Estimates, from a fitted model

# ML-estimated band-gap energy [electron volts]; ML-estimated bulk modulus [gigapascals]; ML-estimated volume per atom [Å³]
LaAl3B4O12 | 7.3, 180, 9.3
La3AgSnTe7 | 1.0, 41.2, 32
EuHg2P2 | 0.71, 50.0, 23
La3AlCuSe7 | 2.0, 56, 25
SrCa2Be3As2O11 | 5.4, 101, 11.8
Cs10.9Rb0.1Tl6Cl29 | 3.3, 11.4, 32
Ba2ZnO2Br2 | 3.8, 42.9, 23
H38W2N2C30O2 | 2.5, 10.4, 9.5
Bi2H22OI8F8N2 | 2.4, 12.8, 16.4
orthorhombic SiHgSnS4 (space group Ama2, No. 40) | 2.4, 26.8, 24
Bi2Te1.3927Se0.4642S1.142 | 0.30, 40.6, 30
BiTaO3.98Zr0.02 | 3.1, 110, 13.6
K7Fe2CNO7 | 2.5, 34.8, 18.4
Sm2ZnFe4O10 | 1.9, 166, 11.6
Sr2MgLa0.2Nd1.8O6 (space group C2/m) | 5.1, 116, 14.6
SrSnSe2 | 1.2, 42.6, 29